Machine-learning estimates for possibly hypothetical materials (not simulated directly)

We ran ML-r2SCAN on the dilute limit of Se doping in Pt (platinum) (Fm-3m) and found that its solution energy relative to the elemental solute is 1.38 eV.